Estimates, from a fitted model

# ML-estimated hardness [GPa]; ML-estimated thermal conductivity [W m⁻¹ K⁻¹]; ML-estimated melting point T_m [K]; ML-estimated mean atomic volume [Å³]
GeZr3 is 8.3 9.5 2000 20.8
OTlV2 is 4.00 4.39 1500 14.10
AlMn2N is 7.7 12.2 1700 11.26
SSe2Tb2 is 3.00 1.71 1800 24.7
FeInNi is 4.06 19.0 1200 14.97
F6Se is 0.95 1.47 150 14.77
C2Co5Si (I4/mcm) is 9.9 11.4 1400 9.62
Al2O18Si6Zn3 is 10.4 4.84 1800 12.40